Approximate values from a learned model for real and hypothetical materials (not simulated directly).

amorphous 60.6In$_{2}$O$_{3}$-22.9Ta$_{2}$O$_{5}$-16.5SnO$_{2}$ (mol%) by ML-r²SCAN+rVV10 (remark: a learned potential made the glass) => Young's modulus 107 GPa
a-N$_{39}$Fe$_{36}$P$_{25}$ by ML-DFT (r2SCAN) (remark: a learned potential made the glass; the modulus is about 15% above a fully relaxed glass's) => Young's modulus 124 GPa